Machine-learning estimates, not calculations

Q: What does ML-HSE06 give for yttrium on the gallium site next to an extra, interstitial beryllium atom in β-Ga2O3 [C2/m]?
A: The binding energy (Fermi level at the host's own trapped hole's level) is 0.09 eV.

Task: estimate the ML-estimated HSE06 result for the B_In-Ga_In pair in bixbyite In2O3.
Answer: binding energy (positive if they attract) (Fermi level at the conduction band's bottom) 0.03 eV

Q: What does surrogate HSE06 give for a nearest-neighbor pair of a Ta_Si substitution and substitutional hafnium on the silicon sublattice in orthorhombic Si2N2O?
A: The complex binding energy, Hf_Si(-1) + Ta_Si(-1) → Hf_Si–Ta_Si(-2) is 0.36 eV.

Task: estimate the ML-predicted HSE06 result for a complex of substitutional Ag on the Ge sublattice and a Ca_Ge substitution in α-quartz GeO2 [P3121].
Answer: binding energy, neutral complex from neutral partners 2.17 eV

Q: What does surrogate HSE06 give for the Cl_O-Cr_i complex in α-Al2O3?
A: The pair binding energy for a Fermi level at the conduction band's bottom is 0.88 eV.

Task: estimate the ML-HSE06 result for a complex of Ag replacing a Ga atom and a F interstitial in zinc-blende GaSb [F-43m].
Answer: pair binding energy at total charge 0 0.39 eV

Task: estimate the ML-HSE06 result for the N vacancy and substitutional Ge on the B site side by side in cubic BN.
Answer: equilibrium binding energy at the valence band's top 0.13 eV

Q: What does estimated HSE06 give for Y on In's site next to a vacancy of In in ZB InP?
A: The pair binding energy at total charge 0 is 0.24 eV.

Q: What does ML-predicted HSE06 give for Te on the N site beside substitutional Li on the Ga sublattice in wurtzite GaN [P63mc]?
A: The binding energy of the neutral pair is 5.12 eV.

Q: What does estimated HSE06 give for substitutional rhenium on the tungsten sublattice beside a molybdenum atom occupying a tungsten site in 2H-WSe2?
A: The reaction energy gain for Mo_W(0) + Re_W(+1) → Mo_W–Re_W(+1) is -0.16 eV.

Task: estimate the ML-estimated HSE06 result for In on the Ti sublattice directly beside a single Ba atom replacing Sr in tetragonal SrTiO3.
Answer: stabilization energy of the pair in Ba_Sr(0) + In_Ti(-1) → Ba_Sr–In_Ti(-1) -0.19 eV

Q: What does estimated HSE06 give for Pt occupying one Si site with the B_Si substitutional defect as its nearest neighbour in β-SiC?
A: The binding energy (positive if they attract) (between neutral defects) is 0.69 eV.